Estimates for ideal, clean interfaces

Task: estimate the ML-predicted r²SCAN+rVV10 result for the tetragonal SnO$_{2}$(110)/cubic PbTe(110) interface.
Answer: work of interfacial separation 1 J m⁻²

Task: estimate the ML-predicted r²SCAN+rVV10 result for the monoclinic CuNbO$_{3}$(110)/orthorhombic BaZnOS(110) interface.
Answer: work of interfacial separation 1.8 J m⁻²

Q: What does ML-predicted r²SCAN+rVV10 give for R32 Ni3Se2(11-20) on F-43m InP(110) (remark: this method failed a lab check: work of separation)?
A: The work of interfacial separation is 2.3 J m⁻².

Q: What does ML-predicted r²SCAN+rVV10 give for the orthorhombic GeSe(001)/tetragonal Ba$_{4}$As$_{2}$O(001) interface?
A: The work of interfacial separation is 1.1 J m⁻².

Q: What does ML-predicted r²SCAN+rVV10 give for the hexagonal Hf$_{5}$Ge$_{3}$(10$\bar{1}$1)/tetragonal Y$_{2}$BiO$_{2}$(103) interface?
A: The work of interfacial separation is 2 J m⁻².

Task: estimate the ML-predicted r²SCAN+rVV10 result for P6/mmm LaGa2(10-11) on P4/mbm V3B2(201).
Answer: work of interfacial separation 2.7 J m⁻²

Q: What does ML-predicted r²SCAN+rVV10 give for the hexagonal NbN(10$\bar{1}$0)/orthorhombic Nb$_{5}$B$_{6}$(010) interface?
A: The work of interfacial separation is 3.9 J m⁻².

Task: estimate the ML-predicted r²SCAN+rVV10 result for the cubic ScAl$_{3}$(110)/tetragonal BaMoO$_{4}$(001) interface (remark: this method failed a lab check: work of separation).
Answer: work of interfacial separation 1.2 J m⁻²

Q: What does ML-predicted r²SCAN+rVV10 give for the cubic Rb$_{2}$SnCl$_{6}$(110)/cubic perovskite KMgH$_{3}$(110) interface?
A: The work of interfacial separation is 0.3 J m⁻².

Task: estimate the ML-predicted r²SCAN+rVV10 result for the cubic Mo$_{3}$Si(110)/hexagonal Ti(0001) interface.
Answer: work of interfacial separation 5.2 J m⁻²

Task: estimate the ML-predicted r²SCAN+rVV10 result for the face-centered cubic Al(110)/Cu3Au-type HfIr$_{3}$(100) interface.
Answer: work of interfacial separation 6 J m⁻²

Q: What does ML-predicted r²SCAN+rVV10 give for the Sn(100)/HfSi(111) interface (remark: this method has passed no lab check, and failed one on pairs that react)?
A: The work of separation (WoS) is 1.6 J m⁻².